These calculated values have been blurred a little, so none is exact

Crystal, Space group, Case, Functional, Remark, Result
α-quartz SiO2, P3221, As_Si-S_O complex, approximate HSE06, -, binding energy associated with As_Si(+1) + S_O(0) → As_Si–S_O(+1) 0.75 eV
beta-Si3N4, P63/m, B_Si-C_Si pair, approximate HSE06, -, (+1/0) level measured from the valence band maximum 0.52 eV
"Hf0.5Zr0.5O2 in hafnia's polar orthorhombic form, with Hf and Zr in alternate (001) planes", -, interstitial H adjacent to the Ta_Hf substitutional defect, approximate HSE06, some electrons of Ta_Hf–H_i(-5) may be the host's own; Ta_Hf–H_i(-5) may not be converged; some electrons of Ta_Hf–H_i(-6) may be the host's own; Ta_Hf–H_i(-6) may not be converged; the host may rearrange around Ta_Hf–H_i(-6), -5/-6 ionization level above the VBM 5.81 eV
monoclinic Ga2O3, -, one Ca atom in place of a host Ga atom with the Fe_Ga substitutional defect as its nearest neighbour, approximate HSE06, -, 0/-1 level relative to the VBM 0.93 eV
3C-GaP, -, nearest-neighbour configuration of the Si-on-Ga substitution and an interstitial H atom, approximate HSE06, -, binding energy (positive if they attract) (Si_Ga(+1) + H_i(-1) → Si_Ga–H_i(0)) 1.01 eV
hexagonal GaN, -, In-on-Ga substitution adjacent to a single Ca atom replacing Ga, approximate HSE06, -, ε(0/-1) referenced to the valence band edge 0.45 eV
monoclinic HfO2, -, nearest-neighbour pair of one Sn atom in place of a host Hf atom and a single Ta atom replacing Hf, approximate HSE06, some electrons of Sn_Hf–Ta_Hf(-2) may be the host's own; some electrons of Sn_Hf–Ta_Hf(-3) may be the host's own, E_C − ε(-2/-3) -0.68 eV
diamond cubic Si, -, interstitial Si atom directly beside P occupying one Si site, approximate HSE06, P_Si–Si_i(0) has rearranged away from the named sites, pair binding energy (P_Si(+1) + Si_i(-1) → P_Si–Si_i(0)) 1.25 eV
BeO, -, "mobile interstitial Ru with charge +1, wurtzite, unpaired electrons: 1", approximate r2SCAN, -, migration barrier (within the (0 0 1) plane) 1.58 eV
3C-SiC, F-43m, complex of an empty C lattice site and the Al_Si substitutional defect at nearest-neighbour separation, approximate HSE06, -, energy of the +1/0 transition above the valence band top 2.09 eV
CaF2, Fm-3m, single F interstitial in the first coordination shell of a single La atom replacing Ca, approximate HSE06, -, binding energy for all-neutral constituents 7.66 eV
alpha-Al2O3, R-3c, 1NN complex of F at a site normally held by O with the C-on-Al substitution, approximate HSE06, C_Al–F_O(-3) has rearranged away from the named sites; C_Al–F_O can rearrange into a lower defect, 0/-3 ionization level above the VBM 5.8 eV
diamond, -, complex of a Sn_C substitution and a carbon vacancy, approximate HSE06, -, transition level below conduction band (0/-1) 2.87 eV
bixbyite In2O3, -, interstitial Hf [+4], approximate HSE06, "In r2SCAN a form with the displaced host atom further from the guest, or the host further rearranged, lies up to 0.9 eV below the lowest compact form", migration barrier (in all three dimensions) 1.1 eV
hexagonal La2O3, -, substitutional Sr on the La site in the first coordination shell of the F_O substitutional defect, approximate HSE06, -, Fermi-level-dependent binding energy at mid-gap 0.25 eV
rutile GeO2, -, As on interstitial sites in the +5 charge state, approximate HSE06, -, migration enthalpy (along [1 0 0]) 1.59 eV
bulk 2H-WSe2, -, nearest-neighbour pair of the W vacancy and an empty Se lattice site, approximate HSE06, a lower state of v_Se–v_W(-1) may be missing; the host may rearrange around v_Se–v_W(-2), position of the -1/-2 level above the VBM 1.1 eV
bulk 2H-WS2, -, Mo substituting for W with the H interstitial as its nearest neighbour, approximate HSE06, -, complex binding energy with E_F at mid-gap -0.14 eV
sphalerite ZnTe, -, vacancy of Te next to a vacancy of Zn, approximate HSE06, v_Te can rearrange into a lower defect, binding energy evaluated at the valence band's top 0.73 eV
"hafnon, HfSiO4", -, nearest-neighbour configuration of the Y-on-Hf substitution and a single La atom replacing Hf, approximate HSE06, -, transition level below conduction band (-1/-2) 6.42 eV
SnO, P4/nmm, "interstitial Zn atoms in the 0 charge state, tetragonal", approximate HSE06, -, migration barrier (within the (0 0 1) plane) 0.12 eV
SnO2, -, "K interstitial with charge +1, rutile", approximate r2SCAN, -, migration enthalpy (along [0 0 1]) 0.27 eV
monoclinic ZrO2, -, Mg on Zr's site next to Si on Zr's site, approximate HSE06, some electrons of Mg_Zr–Si_Zr(-3) may be the host's own, -2/-3 transition level relative to the CBM (downward) 0.44 eV
AlN, -, "diffusing Co interstitials, q = +1, wurtzite, unpaired electrons: 2", approximate r2SCAN, -, migration barrier (within the (0 0 1) plane) 1.55 eV
rhombohedral YOF, -, "Cr interstitial in the +3 charge state, unpaired electrons: 3", approximate r2SCAN, "r2SCAN's barrier changed by +0.56 eV from the smaller supercell to the larger, so it may not be converged in the cell's size; In r2SCAN the search met a form with two or more host atoms on other elements' sites, 2.6 eV under the path's top", kinetic barrier to long-range diffusion (within the (0 0 1) plane) 3.38 eV
orthorhombic Si2N2O, -, O vacancy, approximate HSE06, -, transition level above valence band (0/-1) 5.8 eV
fcc Au, -, Au-site Ru with an adjacent Au vacancy, approximate r2SCAN, -, migration barrier (in all three dimensions) 0.82 eV
zinc-blende GaAs, -, As on Ga's site next to Mg on Ga's site, approximate HSE06, -, binding energy (positive if they attract) (As_Ga(+1) + Mg_Ga(-1) → As_Ga–Mg_Ga(0)) 0.29 eV
hexagonal BN, -, first-neighbour pair formed by substitutional C on the B site and O occupying one N site, approximate HSE06, -, fixed-charge binding energy (q = +1) -0.74 eV
NiSi, Pnma, "Zr migration by the vacancy mechanism, orthorhombic, on Ni's site, paired with a vacancy of Ni", approximate r2SCAN, -, kinetic barrier to long-range diffusion (along [0 1 0]) 2.12 eV
garnet Y₃Al₅O₁₂, "Ia3̄d, #230", "vanadium hopping between interstitial positions, charge state +2, unpaired electrons: 3", approximate r2SCAN, -, migration barrier in all three dimensions 0.9 eV
bixbyite Y2O3, -, one Si atom in place of a host Y atom adjacent to the F-on-O substitution, approximate HSE06, -, ε(0/-1) above the valence band maximum 4.7 eV